Machine-learning estimates, not calculations

We ran ML-HSE06 on a lithium interstitial beside aluminum in place of one oxygen atom in α-Al2O3 (space group R-3c) (remark: shallow levels aren't counted) and found that its charge transition level (+6/+4) below the conduction band minimum is 6.15 eV.